Formula; Space group; System; Functional; Remark; Result
Ca2ZnBi3F15; C2/c; -; ML-hybrid DFT (HSE06); -; ε∞ 2.69
ordered K1.5Rb1.5NbS4; P2_1/m; -; ML-r2SCAN+rVV10; -; hole eff. mass 4.4 m_e
BaxPb1−xHfO3 (x = 0.5)/BaZrO3 heterostructure on a (001) LaLuO3 substrate; -; -; an ML model of a dielectric-dependent hybrid + spin-orbit coupling; this method failed a lab check; conduction band lineup (BaZrO3 measured from Ba0.5Pb0.5HfO3) 0.24 eV
Na3VOS3; R3m; -; ML-hybrid DFT (HSE06); -; predicted band gap 2.94 eV
Mg14NiVO16; P4/mmm; -; ML-DFT (r2SCAN); without LO-TO splitting; top zone-centre optical mode 624 cm⁻¹
amorphous Si–Y–O (32.2 at.% Si, 1.3 at.% Y and 66.4 at.% O); -; -; an ML model of a learned potential; -; dens. 2.28 g/cm³
ZnVO(AsO4); Pnma; -; ML-DFT (r2SCAN); without LO-TO splitting; top zone-centre optical mode 930 cm⁻¹
amorphous Cu53Ir39Sr8 oxynitride with 41% N; -; -; ML-r2SCAN+rVV10; a learned potential made the glass; formation energy per atom -0.65 eV/atom
Na4Li2NiPd2Se6; P-1; -; ML-DFT (r2SCAN); -; predicted band gap 0.66 eV
Li4Y3Mg12Ag6Au6; P42/mnm; -; ML-DFT (r2SCAN); -; ħω_p 4.12 eV
MnSF2(100) slab; P2_1/c; from the bulk band edges; ML-hybrid DFT (HSE06); -; E_vac − E_VBM 6.33 eV
Hf4TaN4; I4/m; (100) surface; ML-r2SCAN+rVV10; -; work function Φ 3.15 eV